Surrogate-model predictions

Compound, Space group, Case, Functional, Result
4H-SiC, -, Te substituting for Si adjacent to an empty C lattice site, ML-predicted HSE06, fixed-charge binding energy for Te_Si(0) + v_C(0) → Te_Si–v_C(0) 4.19 eV
theta-Al2O3, -, Be occupying one Al site adjacent to Si at a site normally held by Al, ML-HSE06, binding energy of the 0 complex 0.58 eV
polar orthorhombic HfO2, -, substitutional Li on the Hf sublattice paired with Lu replacing a Hf atom, ML-estimated HSE06, charge-conserving binding energy for Li_Hf(-1) + Lu_Hf(-1) → Li_Hf–Lu_Hf(-2) 0.28 eV
cubic In2O3, -, N on O's site next to interstitial Ni, ML-predicted HSE06, binding energy of the complex formed via N_O(-1) + Ni_i(+2) → N_O–Ni_i(+1) 1.53 eV
β-Ga2O3, -, Ge_Ga-I_O complex, surrogate HSE06, binding energy for E_F pinned at mid-gap -0.67 eV
monoclinic ZrO2, -, F on O's site next to interstitial O, ML-estimated HSE06, binding energy with pair and constituents neutral 2.69 eV
α-quartz SiO2, -, complex of Na on the Si site and an O atom at an interstitial site, estimated HSE06, binding energy of the neutral pair 3.17 eV
wurtzite GaN, P63mc, Al_Ga-Cu_i pair, ML-predicted HSE06, neutral complex dissociation energy 0.09 eV
wurtzite AlN, -, Ti_Al-Cl_i complex, surrogate HSE06, neutral complex dissociation energy 1.77 eV
diamond-cubic Ge, -, P-on-Ge substitution and the Li_i defect on neighbouring sites, ML-HSE06, binding energy (attraction positive) for P_Ge(+1) + Li_i(+1) + 2 e⁻ → P_Ge–Li_i(0) 0.02 eV
tetragonal SrTiO3, I4/mcm, Cd-on-Ti substitution and Ti occupying one Sr site side by side, ML-predicted HSE06, binding energy of the complex formed via Cd_Ti(-2) + Ti_Sr(+2) → Cd_Ti–Ti_Sr(0) 0.44 eV
zinc-blende GaSb, -, Ba substituting for Ga in the first coordination shell of the F_i defect, ML-estimated HSE06, binding energy of the pair in charge state 0 0.62 eV